formula & symmetry & system & functional & result \\
\hline
(001) tetragonal Cu$_{2}$BiAgF$_{8}$ surface & I422 & from the bulk band edges & ML-HSE06 hybrid DFT & ionisation energy 7.84 eV \\
(103) orthorhombic SnTiO$_{3}$ surface & Pnma & - & ML-r²SCAN+rVV10 & surface energy γ 0.71 J/m2 \\